Sr2AuPb2 [C2/m]
functional: ML-DFT (r2SCAN)
absorption of a small sphere in water (700 to 1350 nm): 6.3 μm²/μm³

Ca2Ga5In [Cmcm]
functional: ML-DFT (r2SCAN)
absorption of a small sphere in water (700 to 1350 nm): 4.1 μm²/μm³

Y3Ta7Co2Sn8Ir2 [I-4m2]
functional: ML-DFT (r2SCAN)
absorption of a small sphere in water (700 to 1350 nm): 3.9 μm²/μm³

Zr2AuCu2 [P4/mbm]
functional: ML-DFT (r2SCAN)
absorption of a small sphere in water (700 to 1350 nm): 6.3 μm²/μm³